Surrogate-model predictions for materials that may not exist

Calculations on the (010) surface of Ba11Zr5Sb6O33 (Ama2) with ML-r²SCAN yield a surface formation energy of 0.91 J/m².
With ML-r²SCAN, we obtain for RhMn$_4$Zr$_5$ (P4/mmm, no. 123) a free-carrier plasma frequency of 3.28 eV.